Task: estimate the ML-DFT-HSE06 result for amorphous silicon strontium magnesium oxide (Sr/(Si+Sr+Mg) = 0.31, Mg/(Si+Sr+Mg) = 0.07) (remark: a learned potential made the glass).
Answer: predicted Eg including tail states 5.4 eV

Task: estimate the ML-r2SCAN with HSE06's shift result for amorphous Hf43P29Ti28 oxide (remark: a learned potential made the glass; this method failed a lab check).
Answer: predicted Eg (Tauc) 4.4 eV

Q: What does ML-r2SCAN+rVV10 give for C10H13ClN2O4S in No. 12?
A: The hole effective mass is 9 m_0.

Q: What does ML-DFT-r2SCAN give for LaRh2Ge2 in No. 38?
A: The predicted E_gap is 0.0 eV.

Q: What does ML-DFT-r2SCAN give for YFeRuP2 in I-4m2?
A: The incompressibility is 164 GPa.

Q: What does ML-DFT-r2SCAN give for AlGaSb2(110) contacted by TaIr?
A: The interface energy is 0.9 J m⁻².

Q: What does ML-DFT-r2SCAN give for K4RbTa5Ga4O21 in No. 2 (temperature: 300)?
A: The κL (avg., isotopically pure, 300 K, r2SCAN-BTE) is 1.6 W/m-K.

Q: What does ML-DFT-r2SCAN give for Rb2Ti4O9 (rubidium tetratitanate) in No. 176?
A: The E_form is -3.1 eV atom⁻¹.

Q: What does ML-r2SCAN+U and HSE06 give for Sr3Ca3Sn4O10 in Cmcm?
A: The ion-clamped dielectric constant is 4.6.

Q: What does ML-DFT-r2SCAN give for MgTeO3 (magnesium tellurite) in No. 62?
A: The E_form is -1.8 eV atom⁻¹.

Task: estimate the ML model of the study of adsorption in HSE06 (starting from r2SCAN's structures) result for Ba3InN(212) in No. 2.
Answer: energy of adsorption of OH from the Heyd–Scuseria–Ernzerhof (HSE06) functional -1.9 eV

Task: estimate the ML-DFT-r2SCAN result for In3Cd in No. 139.
Answer: resistivity ρ at 300 K 11 uOhm cm